Estimates from a network trained on simulations for materials that may not exist (not first-principles results)

According to ML-r²SCAN, a (110) slab of tetragonal intermetallic Ca₃LaSc₃In₆ (space group P4/mmm) has a workfunction of 3.34 eV.